Estimates for ideal, clean interfaces

CoGa3(100) (P42/mnm)/InTe(100) (Fm-3m) by ML-predicted r2SCAN+rVV10 => W_sep 1.2 J m-2
Pm-3n Nb3Te(100) on P63mc GaN(10-10) by ML-predicted r2SCAN+rVV10 (remark: this method failed a lab check: work of separation) => W_sep 2.77 J m-2